# Surrogate-model predictions (not first-principles results)

When Pa8V8Cr5In6Ir (Immm) is calculated with ML-r2SCAN, the E_form is -0.1 eV per atom. When orthorhombic SnGa2Se2S2 (#66) is calculated with ML-r2SCAN+rVV10, the E_form is -0.6 eV per atom. We ran ML-PBEsol on trigonal Sc9Sn3C2 (#164) and found that its E_form is -0.7 eV per atom. When cubic BaSrAuBi (#216) is calculated with ML-r2SCAN+rVV10, the E_form is -1.0 eV per atom. When hexagonal LiRuO2 (#194) is calculated with ML-PBEsol, the E_form is -1.4 eV per atom. When triclinic Fe2Co5Sb3O14 (#2) is calculated with ML-r2SCAN+U, the E_form is -1.5 eV per atom. When orthorhombic TiIr6Zn5 (#65) is calculated with ML-r2SCAN, the E_form is -0.4 eV per atom. When rhombohedral Zn2InAl (#166) is calculated with ML-r2SCAN, the E_form is 0.1 eV per atom.